Estimates for ideal, clean interfaces

Compound, Functional, Remark, Result
Ce(111) on TiO2(110) (brookite structure), ML-r2SCAN+rVV10, this method failed a lab check: a work of adhesion's change between two substrates, interface separation energy 2.57 J/m^2
YIr₂ (111) (Fd-3m)/Ag (111) (Fm-3m), ML-r2SCAN+rVV10, -, work of separation per unit area 2.53 J/m^2
I4/m Nb5Se4(110) on P-3m1 TiS2(0001), ML-r2SCAN+rVV10, this method failed a lab check: work of separation, work of separation per unit area 0.77 J/m^2
Fe(110) on MgTiO3(0001) (ilmenite structure), ML-r2SCAN+rVV10, this method failed a lab check: a work of adhesion's change between two substrates, interface separation energy 0.99 J/m^2